Please note that all values here are machine-learned estimates of the indicated method's results, not actual calculations or measurements. Some random noise has been added.

The table lists the ML-predicted HSE06 association energy (energy released on pairing, with all species neutral) for a vacancy left by a missing O atom immediately neighbouring Ta on the La sublattice in rhombohedral LaAlO3 as 0.7 eV.
With exchange and correlation described by ML-predicted HSE06, the pair binding energy (energy of the isolated neutral defects minus that of the neutral pair) for the 1NN complex of the Bi-on-W substitution with one Zr atom in an interstitial position in bulk 2H-WS2 is 1.6 eV.
According to ML-predicted HSE06, the neutral binding energy (referenced to the two isolated neutral defects, positive if pairing is favoured) for a single C atom replacing O and a single Te atom replacing O in adjacent positions in the MgO (Fm-3m) lattice equals 1.3 eV.
With ML-predicted HSE06, the binding energy (neutral pair relative to its separate neutral parts, positive if bound) for Si2N2O containing B on the N sublattice and interstitial Mn as nearest neighbours is 4.53 eV.
Question: For the O vacancy and the As_La substitutional defect in adjacent positions in the La2O3 lattice (remark: all defects neutral), what is the pairwise binding energy in ML-predicted HSE06? Answer: 0.84 eV.
With ML-predicted HSE06, the neutral-pair binding energy (positive when the pair is more stable than its separate neutral parts) for a single Zn atom replacing In with an interstitial C atom as its nearest neighbour in bixbyite In2O3 is 2.4 eV.
The value we adopt for the ML-predicted HSE06 neutral binding energy (referenced to the two isolated neutral defects, positive if pairing is favoured) of an interstitial Co atom and an extra Mo atom between lattice sites in adjacent positions in the bixbyite Y2O3 lattice is about 1.2 eV.
Entry for the As_La substitutional defect with Ge substituting for La as its nearest neighbour in hexagonal La2O3: ML-predicted HSE06 binding energy (cost of moving the two defects far apart, all species neutral) = 1.0 eV.
The ML-predicted HSE06 result for the pair binding strength (energy by which the neutral pair lies below its separate neutral constituents) of a defect pair in Sc2O3 (Ia-3) with an interstitial Ta atom next to an extra Zn atom between lattice sites is 0.5 eV.
For a system consisting of the nearest-neighbour configuration of an extra Cr atom between lattice sites and interstitial Sc in crystalline InGaZnO4, with Ga and Zn ordered in rows (remark: all defects neutral), the ML-predicted HSE06 pairwise binding energy is -0.4 eV.
Note on interstitial Ag captured by a vacancy on the Ge sublattice in rutile GeO2 (remark: all defects neutral): defect-pair binding energy with ML-predicted HSE06 is 9.9 eV.
Within the ML-predicted HSE06 approximation, the association energy (energy released on pairing, with all species neutral) for a complex of a single Cu interstitial and one W atom in an interstitial position at nearest-neighbour separation in Al2O3 (C2/m) takes the value -0.17 eV.
